Machine-learning estimates, not calculations

compound, functional, remark, result
ScSe(100) [Fm-3m]/MoO2(100) [P4_2/mnm] interface, ML-r2SCAN+rVV10, -, separation work 2 J/m^2
In(101) on a TiSi2(001) (C49 type) substrate, ML-r2SCAN+rVV10, "this method has passed no lab check, and failed one on pairs that react", ideal work of separation (W_sep) 1.5 J/m^2
Si(100) [Fd-3m]/GaSe(0001) [P-6m2] interface, ML-r2SCAN+rVV10, -, separation work 0.3 J/m^2
Ti5Te4(110) [I4/m]/Zr2InN(0001) [P6_3/mmc] interface, ML-r2SCAN+rVV10, -, separation work 2.2 J/m^2
LiTl(100) [Pm-3m]/Pb3O4(100) [Pbam] interface, ML-r2SCAN+rVV10, this method failed a lab check: work of separation, separation work 2.4 J/m^2
BaNb4O6(001) [P4/mmm]/BaTiO3(100) [P4mm] interface, ML-r2SCAN+rVV10, this method failed a lab check: work of separation, separation work 3 J/m^2
Zr5Te4(100) [I4/m]/C(110) [Fd-3m] interface, ML-r2SCAN+rVV10, this method failed a lab check: work of separation, separation work 2.1 J/m^2
Pt2Si(100) [I4/mmm]/LaSF(001) [P4/nmm] interface, ML-r2SCAN+rVV10, this method failed a lab check: work of separation, separation work 1.2 J/m^2
Im-3m Nb(110) on P42/mnm NiF2(110), ML-r2SCAN+rVV10, this method failed a lab check: work of separation, separation work 1.2 J/m^2
P6/mmm ScB2(0001) on P63mc BeO(0001)A, ML-r2SCAN+rVV10, this method failed a lab check: work of separation, separation work 3 J/m^2
GdNbO4(22-1) [C2/c]/Er2O2Se(0001) [P-3m1] interface, ML-r2SCAN+rVV10, -, separation work 1.6 J/m^2
Fd-3m ZnGa2O4(100) on I-42m Cu2CdGeSe4(001), ML-r2SCAN+rVV10, -, separation work 1 J/m^2
Ti2O(01-11) [P-3m1]/In(001) [I4/mmm] interface, ML-r2SCAN+rVV10, -, separation work 2 J/m^2
VB2(10-11) [P6/mmm]/Os(0001) [P6_3/mmc] interface, ML-r2SCAN+rVV10, -, separation work 4.4 J/m^2
Nb(110) [Im-3m]/ZrS(001) [P4/nmm] interface, ML-r2SCAN+rVV10, -, separation work 2.5 J/m^2
TaTe4(110) [P4/mcc]/HfSi(001) [Pnma] interface, ML-r2SCAN+rVV10, -, separation work 1.1 J/m^2